# A fitted model's guesses for real and hypothetical materials

Calculations on CrClF₈ (Pcca, orthorhombic) with ML-r²SCAN+rVV10 shifted to the HSE06 gap yield an ideal solar cell efficiency for a 0.5 μm thick absorber with direct absorption only of 0.3 %.
With ML-r²SCAN+rVV10, we obtain for amorphous Ge63As23S14 (remark: a learned potential made the glass) a mean coordination number of 3.5.
With ML-r²SCAN+rVV10, we obtain for the rock-salt ThP(100)/2H-AgAlO₂(101̄0) interface a shortest interatomic distance across the interface of 2.27 Å.
With ML-r²SCAN, we obtain for Na₆Li₂TbCr₄Ge (P3m1, trigonal) a Fermi-level density of states of 0.356 per eV per atom.
Calculations on Mg₅Ga₃Ru₁₀Pt₂ intermetallic (P4/mmm, tetragonal) with ML-r²SCAN yield a bulk modulus divided by modulus of rigidity of 2.11.
Calculations on Sr₃Mg₄Ag₄ intermetallic (Immm, orthorhombic) with ML-r²SCAN yield a visible transmittance T_vis at a film thickness of 10 nm of 41.8 %.
With ML-r²SCAN, we obtain for Pt₃AgZn₂ intermetallic (P4/mmm, tetragonal) an imaginary part of the interband dielectric function at 1.5 eV of 16.4.
Calculations on Pt₂PdIn intermetallic (P4/mmm, tetragonal) with ML-r²SCAN yield a percentage of solar radiation absorbed by an opaque slab of 36.4 %.
Calculations on HfB2Te5 (P21/c) (at 300 K) with ML-r²SCAN yield a percentage contribution of tunneling to thermal conductivity of 1.9.
With ML-r²SCAN, we obtain for nickel rhodium germanide (Ni₃RhGe₂) (Ibam, orthorhombic) a lowest free-carrier plasma energy of 2.91 eV.
With ML-r²SCAN, we obtain for Ir5Hf4S (C2/m) a largest principal value of ωp of 4.42 eV.
With ML-HSE06+SOC, we obtain for In0.1875Ga0.8125As0.625Sb0.375/In0.875Ga0.125P on GaAs(001) an estimated bandgap of In₀.₁₈₇₅Ga₀.₈₁₂₅As₀.₆₂₅Sb₀.₃₇₅ of 0.65 eV.
With ML-r²SCAN, we obtain for La2Pt4BiAs3 (P-4m2) a ρ0 × λ of 22.1 ×10⁻¹⁶ Ω m².
Calculations on the beta-Ca₃N₂ (0001) surface (from the bulk band edges) with ML-HSE06 yield an EA of 1.19 eV.
With ML-r²SCAN, we obtain for ordered Sr₁.₅Ca₀.₅TiOsO₆ (C2, monoclinic) an estimated E_gap with SO coupling of 0.01 eV.
Calculations on Ca₄Al₁₅ intermetallic (R3̄m, rhombohedral) with ML-r²SCAN yield a net spin moment of 0.000 μB per atom.